Machine-learning estimates, not calculations

Compound  Theory  Work of separation [J/m²]
film of hexagonal BaNiO3(11-20) on tetragonal ZnSb2O6(100)  estimated r²SCAN+rVV10  0.92
P63/m Nb3Te4(10-10) on I4/mmm TiGa3(001)  estimated r²SCAN+rVV10  1.64